A fitted model's guesses for known or invented materials (not calculations)

Calculations on Cs2InSbSe4 (space group R-3m, rhombohedral) with ML-DFT-r2SCAN yield a static εr of 38.3.
With ML-DFT-r2SCAN, we obtain for Ta3AsN6O24 (space group R3, rhombohedral) a static εr of 14.9.
With ML-DFT-r2SCAN, we obtain for AgTbS2 (space group R-3m, rhombohedral) a static εr of 15.5.
Calculations on MgLaAl3O7 (space group C222, orthorhombic) with ML-DFT-r2SCAN yield a static εr of 10.6.
With ML-r2SCAN+rVV10, we obtain for BaSrZn2Te2S2 (space group P3m1, trigonal) a static εr of 11.0.
Calculations on Rb2TlBiTe8 (space group Pmn21, orthorhombic) with ML-r2SCAN and r2SCAN+rVV10 yield a static εr of 25.3.
Calculations on Mg7ZnCdSe9 (space group F-43m, cubic) with ML-DFT-r2SCAN yield a static εr of 7.3.
With ML-r2SCAN+U, with HSE06's ε∞, we obtain for Sm2ScFeO6 (space group R3c, rhombohedral) a static εr of 26.5.
Calculations on InSn4Mo3O15 (space group Cmcm) with ML-r2SCAN+U and HSE06 yield a static εr of 21.1.
With ML-r2SCAN+U, with HSE06's ε∞, we obtain for CoSrF5 (space group C2/m, monoclinic) a static εr of 7.8.
With ML-r2SCAN+U, with HSE06's ε∞, we obtain for Mg2FeF6 (space group P42/mnm, tetragonal) a static εr of 5.60.
With ML-r2SCAN+U and HSE06, we obtain for corrosive sublimate (space group P42/mnm, tetragonal) a static εr of 12.0.
Calculations on Lu2TiS5 (space group C2/m, monoclinic) with ML-DFT-r2SCAN yield a static εr of 31.4.
With ML-DFT-r2SCAN, we obtain for Sr2Zn2O2TeS (space group P3m1) a static εr of 10.8.
Calculations on BiCo2ScO6 (space group R3, rhombohedral) with ML-r2SCAN+U and HSE06 yield a static εr of 20.2.
Calculations on RbSc5Te8 (space group C2/m, monoclinic) with ML-DFT-r2SCAN yield a static εr of 24.8.
Calculations on CsYCdSe3 (space group Cmcm, orthorhombic) with ML-HSEsol yield a static εr of 11.2.
With ML-r2SCANh, we obtain for Zn2Ge3O8 (space group Pmn21, orthorhombic) a static εr of 10.8.
With ML-DFT-r2SCAN, we obtain for ZrO(SeO4) (space group Ima2) a static εr of 10.8.
Calculations on ThZnPN (space group R-3m) with ML-DFT-r2SCAN yield a static εr of 22.2.
With ML-DFT-r2SCAN, we obtain for HfTh2GaN5 (space group P-1) a static εr of 43.6.
With ML-r2SCAN+U and HSE06, we obtain for MoSi2O6 (space group C2/c, monoclinic) a static εr of 7.5.
Calculations on Ba2Sr6Al3Sb5O21 (space group P-1, triclinic) with ML-DFT-r2SCAN yield a static εr of 23.4.
Calculations on Rb2MnI4 (space group I4/mmm) with ML-r2SCAN+U+rVV10 and HSE06 yield a static εr of 8.0.
Calculations on TiAsO3 (space group R3c, rhombohedral) with ML-r2SCAN+U, with HSE06's ε∞ yield a static εr of 16.2.
With ML-DFT-r2SCAN, we obtain for BeSnAsP (space group Cc, monoclinic) a static εr of 12.4.
Calculations on Tb3In5O12 (space group P21/m, monoclinic) with ML-DFT-HSE06 yield a static εr of 16.5.
With ML-DFT-r2SCAN, we obtain for Na3AgO2 (space group Ibam, orthorhombic) a static εr of 7.3.
Calculations on TiSn7O16 (space group R3, rhombohedral) with ML-DFT-r2SCAN yield a static εr of 15.5.
With ML-r2SCAN, with HSE06's ε∞, we obtain for IrHf7O16 (space group C2, monoclinic) a static εr of 20.3.
Calculations on TaVO4 (space group Pnma, orthorhombic) with ML-r2SCAN+rVV10 yield a static εr of 22.8.
Calculations on Sr4SiSe2 (space group I-42d, tetragonal) with ML-DFT-r2SCAN yield a static εr of 18.5.